Values estimated by a neural network (not first-principles results)

| crystal | symmetry | functional | remark | result |
|---|---|---|---|---|
| V3SiGe3W2 | P1, no. 1 | ML-DFT-r2SCAN | - | plasma frequency ωp 2.1 eV |
| TaPd2 on InGaAs2(001) | - | ML-r2SCAN with HSE06 band edges | this method failed a lab check | n-type Schottky barrier height 0.0 eV |
| amorphous Al2Mg2O5 deposited on 1L-MoTe2 | - | ML-r2SCAN with hybrid band edges | a learned potential made the glass; this method failed a lab check | conduction band step from MoTe2 to Al2Mg2O5 2.2 eV |
| Sr8V2Cr7Sn3O30 | Pca21 | ML-r2SCAN+U | without LO-TO splitting | highest phonon wavenumber at q = 0 (without LO–TO splitting) 836 cm-1 |